Estimates, from a fitted model

Columns: ML-estimated incompressibility [gigapascals]; ML-estimated Young modulus [GPa]
MoAs 178 265
HoO4 90 96
NaInTi₂O₆ 145 186
Eu2Sn 31.0 49.5
CrOF 126 181
CrC₂ 216 285
FeNO4 40.5 58
Mg2CrSi2Rh5 187 216
B6Sb 148 349
SiPb₀.₈₅Ca₀.₁₅O₃ 65 89
HoI₃O₉ 45.1 58
Rb2Mg(CO3)2 49.8 66
Nb0.29Ti0.71FeSb 128 170
NbBiIn₂O₇ 141 155
Fe3P0.51S0.49 152 168
Os₀.₉₄Ir₀.₀₆ (space group P6₃/mmc, hexagonal) 402 646